# ML estimates for known or invented materials (not calculations)

[an ML model of a learned potential] a-GeSiAsSe (atomic ratio Ge:Si:As:Se = 19:7:26:48): density ρ = 4.1 g/cm³
[an ML model of a dielectric-dependent hybrid + SOC] bismuth scandate/lanthanum indate heterostructure, (001) orientation, at the in-plane lattice constant of SrHf0.75Ti0.25O3 (remark: this method failed a lab check): VBM of BiScO3 relative to LaInO3 = 0.6 eV
[ML-r2SCAN+rVV10 with HSE06 band edges] RbTmS2 (0001)/silica (101) [P41212] interface (remark: 4f levels left out): VBM of RbTmS2 relative to SiO2 = 4.9 eV
[ML-HSE06 + SOC] InxAl1−xN (x = 0.125)/InxAl1−xN (x = 0.1875) heterostructure, (0001) orientation, at the in-plane lattice constant of GaN (remark: this method failed a lab check): VBM of In0.125Al0.875N relative to In0.1875Al0.8125N = -0.2 eV
[ML-r2SCAN+U] orthorhombic SmTiO2N (Pmn21, orthorhombic): ΔE_f = -3.0 eV per atom
[ML-r2SCAN+rVV10] rhombohedral indium tin selenide (InSnSe2) (R-3m, rhombohedral): estimated VBM–CBM gap = 0.0 eV
[ML-r2SCAN+rVV10 with HSE06 band edges] orthorhombic barium bismuth indium selenide (Ba2BiInSe5) (Cmc21, orthorhombic), Ca substituting for In (Ca(In)), optimal growth conditions for forming the defect (remark: further charges may be stable): formation energy with the Fermi level at midgap = 0.3 eV
[ML-r²SCAN] tetragonal potassium mercury oxide (K2HgO2) (I4/mmm, tetragonal), absolute temperature 300 K: isotopically pure κ_ph = 3 W m⁻¹ K⁻¹